Hf0.95Si0.05O1.61N0.26 glass by ML-r²SCAN+rVV10 (remark: a learned potential made the glass) → formation energy -3.39 eV per atom
Zr0.38Hf0.32Al0.3O0.76N0.73 glass by ML-r²SCAN+rVV10 (remark: a learned potential made the glass) → formation energy -2.54 eV per atom